Machine-learning estimates, not calculations

{"formula": "hexagonal SrAg₅(0001) covered by C40 TaGe₂(0001)", "xc": "ML-r2SCAN+rVV10", "work of separation [J/m²]": 2.12}
{"formula": "Fm-3m CaF2(110) on P-4m2 AlInP2(112) [zincblende (110)]", "xc": "ML-r2SCAN+rVV10", "work of separation [J/m²]": 1.1}
{"formula": "orthorhombic BaB₂Se₆(001) covered by tetragonal ZnF₂(100)", "xc": "ML-r2SCAN+rVV10", "work of separation [J/m²]": 0.41}
{"formula": "hexagonal MoS₂(0001) covered by cubic CdS(110)", "xc": "ML-r2SCAN+rVV10", "work of separation [J/m²]": 0.27}